Compound & Symmetry & Case & Theory & Remark & Result \\
\hline
LiAlO2 & P-1 & C on O's site & ML-hybrid DFT (HSE06) & further charges may be stable & transition level above valence band (+1/0) 2.66 eV \\
La$_{2}$Pt$_{4}$GaSn$_{3}$ & P$\bar{4}$m2, no. 115 & - & ML-DFT (r2SCAN) & - & bulk modulus 120 GPa \\
cubic GaAs(110) covered by hexagonal Mg(0001), lattice match 2 & - & - & ML-r2SCAN+rVV10 & this method failed a lab check & work of separation 0.97 J/m² \\
Co$_{2}$NbGa (110) surface & Fm$\bar{3}$m, no. 225 & - & an ML model of the study of adsorption in HSE06 (starting from r2SCAN's structures) & - & adsorption energy of OH by HSE06 -1.40 eV \\
amorphous Si70Al26Ge4 oxide & - & - & ML-r2SCAN with HSE06's shift & a learned potential made the glass; this method failed a lab check & estimated Tauc gap 6.12 eV \\
boron arsenide & P6$_{3}$mc, hexagonal & substitutional Zn on the B site & ML-r2SCAN+rVV10 with HSE06 band edges & further charges may be stable & transition level above valence band (0/-1) 0.06 eV \\
Na$_{2}$MgSiO$_{4}$ & Pc, no. 7 & point defect $\mathrm{V_{Mg}}^{0}$, under magnesium-rich conditions & ML-DFT (r2SCAN) & - & formation energy 9.96 eV \\
Al12Zn15Ag5 & Cmmm & - & ML-DFT (r2SCAN) & - & phonon-limited resistivity at 300 K 14.5 μΩ cm \\
amorphous barium silicon boron scandium oxide (Si/(Ba+Si+B+Sc) = 0.26, B/(Ba+Si+B+Sc) = 0.26, Sc/(Ba+Si+B+Sc) = 0.13) & - & - & ML-r2SCAN with HSE06's shift & a learned potential made the glass; this method failed a lab check & estimated Tauc gap 6.05 eV \\
amorphous Zn36Fe28Sn23Si13 oxide & - & - & ML-r2SCAN+rVV10 & a learned potential made the glass & density 5.33 g/cm³ \\
amorphous germanium silicon boron oxide (Si/(Ge+Si+B) = 0.4, B/(Ge+Si+B) = 0.13) & - & - & ML-DFT (r2SCAN) & a learned potential made the glass & static dielectric constant 4.56 \\
tetragonal Ba$_{2}$CaWO$_{6}$(112) covered by L10 NbIr(110) & - & - & ML-r2SCAN+rVV10 & this method failed a lab check & work of separation 2.24 J/m² \\
YGaO$_{3}$ & R$\bar{3}$c, no. 167 & yttrium interstitial migration, ion charge: 3, path: the easiest & ML-r2SCAN on a learned potential's paths & - & migration barrier 1.12 eV \\
TaNi$_{2}$ & Pnnm, no. 58 & - & ML-DFT (r2SCAN) & - & shear modulus 78 GPa \\
La$_{2}$Cu$_{3}$AlGe$_{4}$ (111) surface & P$\bar{4}$m2, no. 115 & - & ML-DFT (r2SCAN) & - & surface energy 1.05 J/m2 \\
TiNiPd2 & Cmcm & neutral Ni vacancy, Ni-rich & ML-DFT (r2SCAN) & - & formation energy 1.63 eV \\
Y2PtSi2 & C2/m & - & ML-hybrid DFT (HSE06) & - & estimated band gap 0.00 eV \\
Ti$_{2}$CuGa (100) surface & Cmmm, no. 65 & - & an ML model of the study of adsorption in HSE06+D4 (starting from r2SCAN's structures) & - & adsorption energy of H by HSE06+D4 -0.98 eV \\
Na3Ba3SbAs2 & P-62m & - & ML-r2SCAN+rVV10 & - & formation energy -1.07 eV/atom \\
MgPaBr6 & C2/m & - & ML-r2SCAN+rVV10 & - & mean electron effective mass 8.4 m_e \\
CoSnNb$_{2}$ (114) surface & I$\bar{4}$2d, no. 122 & - & ML-r2SCAN+rVV10 & - & surface energy 2.21 J/m2 \\
ScPtO (301) surface & Pnma, no. 62 & - & ML-RPBE & - & adsorption energy of Cl by RPBE -1.63 eV \\
Mg$_{2}$In$_{2}$Sn$_{6}$BiPd$_{4}$ & I4/m, no. 87 & - & ML-DFT (r2SCAN) & - & shear modulus 17.3 GPa \\
Sc12In4C3N6O5 & I4/mmm & - & ML-DFT (r2SCAN) & - & shear modulus 93 GPa \\